Surrogate-model predictions

1. PbSe (110) [Fm-3m] with a Mg (10-11) [P63/mmc] overlayer: surrogate r²SCAN+rVV10 (remark: this method failed a lab check: work of separation) interfacial work of separation 0.9 J/m²
2. Rh2S3 (001) [Pbcn] with an In (101) [I4/mmm] overlayer: surrogate r²SCAN+rVV10 (remark: this method failed a lab check: work of separation) interfacial work of separation 1.6 J/m²
3. AgAlTe2 (101) [I-42d] with an Ag2F (10-10) [P-3m1] overlayer: surrogate r²SCAN+rVV10 (remark: this method failed a lab check: work of separation) interfacial work of separation 1.4 J/m²
4. Fm-3m CdF2(110) on P21/m TiS3(10-1): surrogate r²SCAN+rVV10 interfacial work of separation 0.7 J/m²
5. Fd-3m LuRh2(111) on P63/mmc Ti2InN(0001): surrogate r²SCAN+rVV10 interfacial work of separation 5.4 J/m²
6. BaS (100) [Fm-3m] with a Rb2HgO2 (001) [I4/mmm] overlayer: surrogate r²SCAN+rVV10 interfacial work of separation 0.3 J/m²
7. Pbcn W2C(010) on P63/mmc PtSb(10-10): surrogate r²SCAN+rVV10 interfacial work of separation 2.6 J/m²
8. K2Se3 (110) [Cmc21] with a HfSi (001) [Pnma] overlayer: surrogate r²SCAN+rVV10 (remark: this method failed a lab check: work of separation) interfacial work of separation 1.2 J/m²
9. MgBr2 (0001) [P-3m1] with a Ni2Si (001) [Pnma] overlayer: surrogate r²SCAN+rVV10 (remark: this method failed a lab check: work of separation) interfacial work of separation 0.4 J/m²
10. P4/mmm CoPt(001) on P6322 Ni3N(0001): surrogate r²SCAN+rVV10 interfacial work of separation 4.3 J/m²
11. HfB2 (0001) [P6/mmm] with a Cr2AlC (10-10) [P63/mmc] overlayer: surrogate r²SCAN+rVV10 interfacial work of separation 3.4 J/m²
12. Ar (110) [Fm-3m] with a MoO2 (100) [P42/mnm] overlayer: surrogate r²SCAN+rVV10 (remark: this method failed a lab check: work of separation) interfacial work of separation 0.2 J/m²
13. CoGe (001) [C2/m] with a MgAg (110) [Pm-3m] overlayer: surrogate r²SCAN+rVV10 interfacial work of separation 2.4 J/m²
14. ZrGe2 (010) [Cmcm] with a NbC (100) [Fm-3m] overlayer: surrogate r²SCAN+rVV10 interfacial work of separation 2 J/m²
15. Pt (001)–HfN (001) interface: surrogate r²SCAN+rVV10 (remark: this method has passed no lab check, and failed one on pairs that react) interfacial work of separation 4.6 J/m²
16. TiO2 (101) [P42/mnm] with a HfTe2 (0001) [P-3m1] overlayer: surrogate r²SCAN+rVV10 (remark: this method failed a lab check: work of separation) interfacial work of separation 0.3 J/m²
17. Fe3O4 (110) [Fd-3m] with an In (110) [I4/mmm] overlayer: surrogate r²SCAN+rVV10 interfacial work of separation 1 J/m²
18. Nb2Se (100) [C2/m] with a Pd (110) [Fm-3m] overlayer: surrogate r²SCAN+rVV10 interfacial work of separation 3.1 J/m²
19. Cmce Ga(001) on Fm-3m PbSe(100): surrogate r²SCAN+rVV10 (remark: this method failed a lab check: work of separation) interfacial work of separation 0.6 J/m²
20. P63/mmc Ru(10-10) on P-4m2 InGaSb2(001) [zincblende (100)]: surrogate r²SCAN+rVV10 (remark: this method failed a lab check: work of separation) interfacial work of separation 2.9 J/m²
21. P42/nmc ZrO2(100) on Pm-3m LaAlO3(110): surrogate r²SCAN+rVV10 interfacial work of separation 2.3 J/m²
22. CuSe2 (001) [Pnnm] with a Pm (0001) [P63/mmc] overlayer: surrogate r²SCAN+rVV10 interfacial work of separation 3.3 J/m²
23. R-3m Ti5Al2C3(0001) on Pm-3m PdCu3(100): surrogate r²SCAN+rVV10 interfacial work of separation 4.6 J/m²
24. Pm-3m HfRu(110) on Pnma CaSc2O4(001): surrogate r²SCAN+rVV10 (remark: this method failed a lab check: work of separation) interfacial work of separation 2.2 J/m²
25. Hf (0001)–BaO-terminated BaSnO3 (001) interface: surrogate r²SCAN+rVV10 (remark: this method failed a lab check: a work of adhesion's change between two substrates) interfacial work of separation 1.4 J/m²
26. GeO2 (100) [P42/mnm] with a Tm2O2S (01-11) [P-3m1] overlayer: surrogate r²SCAN+rVV10 interfacial work of separation 0.8 J/m²
27. Pm-3n Cr3Si(110) on P-3m1 Ti2O(0001): surrogate r²SCAN+rVV10 interfacial work of separation 5.5 J/m²
28. Ir (100) [Fm-3m] with an YPd3 (110) [Pm-3m] overlayer: surrogate r²SCAN+rVV10 interfacial work of separation 4.2 J/m²
29. LuNiSb (110) [F-43m] with a BeO (10-10) [P63mc] overlayer: surrogate r²SCAN+rVV10 interfacial work of separation 0.9 J/m²
30. LiCl (100) [Fm-3m] with a V2O5 (001) [P21/m] overlayer: surrogate r²SCAN+rVV10 interfacial work of separation 0.2 J/m²
31. P63/mmc Ti(0001) on I41/amd Sn(100): surrogate r²SCAN+rVV10 interfacial work of separation 3 J/m²
32. Pm-3m ZrRu(110) on Fd-3m ZnCr2O4(100): surrogate r²SCAN+rVV10 (remark: this method failed a lab check: work of separation) interfacial work of separation 3.5 J/m²